Estimated by a model fitted to DFT

{"compound": "Pm-3m Sr3SnO(100) on Pnma YAlO3(001)", "method": "ML-r2SCAN+rVV10", "remark": "this method failed a lab check: work of separation", "interfacial work of separation [J/m^2]": 0.97}
{"compound": "Ce(001) on Nb-ended Nb2AlC(0001) (211 MAX structure)", "method": "ML-r2SCAN+rVV10", "remark": "this method has passed no lab check, and failed one on pairs that react", "interfacial work of separation [J/m^2]": 3.39}
{"compound": "VB (010) (Cmcm)/MgAg (110) (Pm-3m)", "method": "ML-r2SCAN+rVV10", "interfacial work of separation [J/m^2]": 2.73}
{"compound": "Pnnm CuSe2(101) on Pnma GeS(100)", "method": "ML-r2SCAN+rVV10", "remark": "this method failed a lab check: work of separation", "interfacial work of separation [J/m^2]": 0.34}
{"compound": "Pm-3m ScRh3(100) on Fm-3m Pd(110)", "method": "ML-r2SCAN+rVV10", "interfacial work of separation [J/m^2]": 4.08}
{"compound": "BeO (0001)A (P6₃mc)/CaGa₄O₇ (100) (C2/c)", "method": "ML-r2SCAN+rVV10", "interfacial work of separation [J/m^2]": 2.3}
{"compound": "V₃B₂ (110) (P4/mbm)/CoSi (111) (P2₁3)", "method": "ML-r2SCAN+rVV10", "interfacial work of separation [J/m^2]": 5.03}
{"compound": "RbAu (110) (Pm-3m)/Ar (110) (Fm-3m)", "method": "ML-r2SCAN+rVV10", "interfacial work of separation [J/m^2]": 0.13}